Machine-learning estimates, not calculations

crystal	method	work of separation [J/m²]
hexagonal Hf (0001)/orthorhombic TiGe₂ (010) junction	estimated r2SCAN+rVV10	3.43
hexagonal HfB₂ (10-11)/rock-salt InTe (100) junction	estimated r2SCAN+rVV10	1.48